# Properties predicted by machine learning for materials that may not exist (not calculations)

compound & space group & case & functional & defect formation enthalpy ΔH$_{f}$ [eV] \\
\hline
TiCoRh$_{2}$ & P4/mmm & $\mathrm{Vac_{Ti}}^{0}$ center, under titanium-rich conditions & ML-r2SCAN & 4.28 \\
Mg$_{2}$HgBaSe$_{4}$ & I-42m & $\mathrm{Vac_{Se}}^{0}$ center, under selenium-rich conditions & ML-HSE06 & 2.21 \\
Zr6CuBi2 & P-62m & neutral Zr vacancy, Zr-rich & ML-r2SCAN & 2.32 \\
Na$_{3}$Mg$_{2}$SbO$_{6}$ & C2/m & $\mathrm{Vac_{O}}^{0}$ center, under oxygen-rich conditions & ML-r2SCAN & 4.80 \\
ordered Hg$_{0.2}$Cd$_{0.8}$Se & I-4m2 & $\mathrm{Vac_{Se}}^{0}$ center, under selenium-rich conditions & ML-r2SCAN+rVV10 & 1.93 \\
Ta2Mn3Fe & R-3m & neutral Mn vacancy, Mn-rich & ML-r2SCAN & 2.72 \\
Li$_{2}$Ca$_{30}$Zn$_{8}$O$_{39}$ & Cmmm & $\mathrm{Vac_{O}}^{0}$ center, under oxygen-rich conditions & ML-r2SCAN & 5.05 \\
Fe$_{2}$Co$_{9}$Ru & P-3m1 & $\mathrm{Vac_{Ru}}^{0}$ center, under ruthenium-rich conditions & ML-r2SCAN & 1.25 \\
WNiBe & Pnma & $\mathrm{Vac_{Be}}^{0}$ center, under beryllium-rich conditions & ML-r2SCAN & 2.36 \\
BaSiSb$_{2}$Te$_{6}$ & P1 & $\mathrm{Vac_{Si}}^{0}$ center, under silicon-rich conditions & ML-r2SCAN & 1.26 \\
Ba2ScPt7As3 & I-4m2 & neutral Ba vacancy, Ba-rich & ML-r2SCAN & 3.73 \\
SiO$_{2}$ & P4$_{1}$2$_{1}$2 & $\mathrm{Vac_{Si}}^{0}$ center, under silicon-rich conditions & ML-r2SCAN & 14.90 \\
Ru$_{5}$Rh$_{7}$ & Cmmm & $\mathrm{Vac_{Ru}}^{0}$ center, under ruthenium-rich conditions & ML-r2SCAN+rVV10 & 2.11 \\
Y$_{11}$Pu$_{3}$Si$_{7}$MoO$_{43}$ & Cm & $\mathrm{Vac_{O}}^{0}$ center, under oxygen-rich conditions & ML-r2SCAN & 1.40 \\
Tl2Hg5Se8 & I-4m2 & neutral Se vacancy, Se-rich & ML-r2SCAN+rVV10 & 0.97 \\
W$_{2}$Be & I4/mcm & $\mathrm{Vac_{W}}^{0}$ center, under tungsten-rich conditions & ML-r2SCAN & 3.60 \\